Properties predicted by machine learning for real and hypothetical materials (not calculations):

crystal	theory	remark	result
GaAs/Al0.625Ga0.375As0.25P0.75 heterojunction, pseudomorphic on GaAs(001)	ML-HSE06 + SOC	this method failed a lab check	E_v(GaAs) - E_v(Al0.625Ga0.375As0.25P0.75) 0.59 eV
In0.75Al0.0625Ga0.1875P/GaAsP (P content 18.75%) heterojunction, pseudomorphic on GaAs(001)	ML-HSE06 + SOC	this method failed a lab check	E_v(In0.75Al0.0625Ga0.1875P) - E_v(GaAs0.8125P0.1875) -0.35 eV